Values estimated by a neural network for materials that may not exist:

With ML-r2SCAN shifted to the HSE06 gap, we obtain for ordered ReGa0.5Al0.5Si (space group R3m) an E$_{onset}$ (direct absorption, α = 10/μm) of 2.07 eV.
Calculations on Mg$_{2}$Mn$_{11}$V$_{2}$TeO$_{22}$ (space group Cm) with ML-r2SCAN+U shifted to the HSE06 gap yield an E$_{onset}$ (direct absorption, α = 10/μm) of 2.50 eV.